monoclinic SrCrO4 (C2/m, No. 12)
functional: ML-r²SCAN shifted to the HSE06 gap
onset of direct absorption at 10 per μm: 4.43 eV

rhombohedral BaCa6O(PO4)4 (R-3m, No. 166)
functional: ML-r²SCAN shifted to the HSE06 gap
onset of direct absorption at 10 per μm: 7.33 eV

rhombohedral BaRuF6 (R-3m, No. 166)
functional: ML-r²SCAN shifted to the HSE06 gap
onset of direct absorption at 10 per μm: 5.68 eV

triclinic BaLaLuRuO6 (P1, No. 1)
functional: ML-r²SCAN shifted to the HSE06 gap
onset of direct absorption at 10 per μm: 2.15 eV

Nb3Se2Br9O (Pmn21)
functional: ML-r²SCAN+rVV10 shifted to the HSE06 gap
onset of direct absorption at 10 per μm: 2.43 eV

rhombohedral K2MnU3O11 (R-3c, No. 167)
functional: ML-r²SCAN+U shifted to the HSE06 gap
onset of direct absorption at 10 per μm: 3.60 eV

monoclinic Ag2ZnSiTeSe3 (Cm, No. 8)
functional: ML-r²SCAN shifted to the HSE06 gap
onset of direct absorption at 10 per μm: 2.78 eV

monoclinic Zn2VIO7 (Pc, No. 7)
functional: ML-r²SCAN shifted to the HSE06 gap
onset of direct absorption at 10 per μm: 4.50 eV

monoclinic Ba2Ti3O8 (C2/m, No. 12)
functional: ML-r²SCAN shifted to the HSE06 gap
onset of direct absorption at 10 per μm: 4.83 eV

monoclinic Tl3YLa2S6 (C2/m, No. 12)
functional: ML-r²SCAN+rVV10 shifted to the HSE06 gap
onset of direct absorption at 10 per μm: 3.68 eV

monoclinic C16Cl14Br2N2O2 (P2_1/c, No. 14)
functional: ML-r²SCAN+rVV10 shifted to the HSE06 gap
onset of direct absorption at 10 per μm: 2.93 eV

tetragonal TlSb2S4Cl (P4/mmm, No. 123)
functional: ML-r²SCAN shifted to the HSE06 gap
onset of direct absorption at 10 per μm: 2.15 eV

orthorhombic KBeI3 (Cmc2_1, No. 36)
functional: ML-r²SCAN+rVV10 shifted to the HSE06 gap
onset of direct absorption at 10 per μm: 5.51 eV

rhombohedral Rb6Nb4PCl13 (R-3m, No. 166)
functional: ML-r²SCAN shifted to the HSE06 gap
onset of direct absorption at 10 per μm: 1.65 eV

Sr2Po3O8 (C2/m)
functional: ML-r²SCAN shifted to the HSE06 gap
onset of direct absorption at 10 per μm: 3.85 eV

monoclinic C10H16Cl4Se (C2/c, No. 15)
functional: ML-r²SCAN+rVV10 shifted to the HSE06 gap
onset of direct absorption at 10 per μm: 4.68 eV

orthorhombic AsSbO3 (Pnnm, No. 58)
functional: ML-r²SCAN shifted to the HSE06 gap + spin-orbit coupling
onset of direct absorption at 10 per μm: 4.73 eV

rhombohedral ZnCoTi(VO4)3 (R3c, No. 161)
functional: ML-r²SCAN+U shifted to the HSE06 gap
onset of direct absorption at 10 per μm: 3.63 eV

monoclinic Tl2SnCl4F2 (C2/m, No. 12)
functional: ML-r²SCAN+rVV10 shifted to the HSE06 gap
onset of direct absorption at 10 per μm: 4.94 eV

monoclinic Ca5AgBi2PO13 (P2_1, No. 4)
functional: ML-r²SCAN shifted to the HSE06 gap
onset of direct absorption at 10 per μm: 3.95 eV

orthorhombic Na7Zr7Cd7SiF53 (Pmn2_1, No. 31)
functional: ML-r²SCAN shifted to the HSE06 gap
onset of direct absorption at 10 per μm: 8.30 eV

orthorhombic Sc4Mo2RuSe7S3 (Pna2_1, No. 33)
functional: ML-r²SCAN+rVV10 shifted to the HSE06 gap
onset of direct absorption at 10 per μm: 1.80 eV

Cs6LaPrF16 (R3)
functional: ML-r²SCAN shifted to the HSE06 gap
onset of direct absorption at 10 per μm: 3.88 eV

monoclinic Cs5LaGeS6 (C2, No. 5)
functional: ML-r²SCAN+rVV10 shifted to the HSE06 gap
onset of direct absorption at 10 per μm: 3.91 eV